Predictions of a model fitted to DFT for materials that may not exist.

Co7Ni21Sn30SbPd3 (Pm) by ML-r2SCAN meta-GGA -> lowest plasmon 15.4 eV
Ta2Rh3Zn (P4/mmm) by ML-r2SCAN meta-GGA -> lowest plasmon 13.4 eV
Lu3Mn9CuAg (Pm-3m) by ML-r2SCAN meta-GGA -> lowest plasmon 13.3 eV
Y6Zn5Ag6Sn8 (C2/m) by ML-r2SCAN meta-GGA -> lowest plasmon 13.0 eV
MnMg2Ni9 (R-3m) by ML-r2SCAN meta-GGA -> lowest plasmon 10.1 eV
TbRhSi3 (I4mm) by ML-r2SCAN meta-GGA -> lowest plasmon 17.9 eV
Nb3Mo3AlSi (R3) by ML-r2SCAN meta-GGA -> lowest plasmon 21.2 eV
Zr2Pd3Si5 (Pm) by ML-r2SCAN meta-GGA -> lowest plasmon 18.7 eV
Y2NiPt4Ge3 (P-4m2) by ML-r2SCAN meta-GGA -> lowest plasmon 15.7 eV
Fe2AuZn (Fm-3m) by ML-r2SCAN meta-GGA -> lowest plasmon 13.7 eV
CaPt2 (I41/amd) by ML-r2SCAN meta-GGA -> lowest plasmon 12.1 eV
SrGa3Ge2 (C2/m) by ML-r2SCAN meta-GGA -> lowest plasmon 13.6 eV
CuGa (P63/mmc) by ML-r2SCAN meta-GGA -> lowest plasmon 14.4 eV
BaCoSi3 (I4mm) by ML-r2SCAN meta-GGA -> lowest plasmon 14.0 eV
Sn2Ge2In (P4/mbm) by ML-r2SCAN meta-GGA -> lowest plasmon 13.9 eV
TbRhGa2 (Immm) by ML-r2SCAN meta-GGA -> lowest plasmon 14.7 eV
La2IrPd6Ru5 (I4mm) by ML-r2SCAN meta-GGA -> lowest plasmon 9.5 eV
K3Au4Te4 (Pbam) by ML-r2SCAN meta-GGA -> lowest plasmon 7.4 eV
Sc3Al7Rh9 (C2/m) by ML-r2SCAN meta-GGA -> lowest plasmon 16.8 eV
ScTi (P-6m2) by ML-r2SCAN meta-GGA -> lowest plasmon 9.5 eV
GaBaIn4 (F-43m) by ML-r2SCAN meta-GGA -> lowest plasmon 10.7 eV
BaEu2CuO5 (Immm) by ML-r²SCAN+U -> lowest plasmon 5.0 eV
Sc19Al15Ga3AgAu3 (P4mm) by ML-r2SCAN meta-GGA -> lowest plasmon 14.0 eV
Ba3Ag16Sb12Au8 (I4/mmm) by ML-r2SCAN meta-GGA -> lowest plasmon 11.1 eV